# Learned estimates of DFT results for known or invented materials (not calculations)

We ran ML-r2SCAN on CaGa2As2O7 (space group R32, rhombohedral) and found that its static dielectric constant κ is 8.2. When Na2Cu(SiO3)2 (space group P2_1/c, monoclinic) is calculated with ML-r²SCAN+rVV10, the compression modulus is 69 GPa. We ran ML-r2SCAN on Te3ScZn6 (space group P2_1/m, monoclinic) and found that its ω_p is 2.26 eV. We ran ML-r2SCAN on melt-quenched amorphous 43.5Ta2O5–41.7Al2O3–14.8SiO2 (mol%) (remark: a learned potential made the glass) and found that its predicted E_g including tail states is 3.78 eV. When melt-quenched amorphous 56.5SnO2–34.8CaO–8.7In2O3 (mol%) is calculated with ML-r²SCAN+rVV10 (remark: a learned potential made the glass), the ρ is 5.60 g cm⁻³. When BaGe2Te2Se3 (space group I4_1/amd, tetragonal) is calculated with ML-r²SCAN+rVV10 (remark: without LO-TO splitting), the highest optical phonon frequency at Γ is 294 cm^-1. When Cs3In4Ni2Bi3Pd3 (space group P2_1/m, monoclinic) is calculated with ML-r2SCAN, the ω_p is 2.79 eV. We ran ML-r²SCAN+rVV10 on Mg6Ge3As2SeS14 (space group P3, trigonal) (remark: without LO-TO splitting) and found that its highest optical phonon frequency at Γ is 426 cm^-1.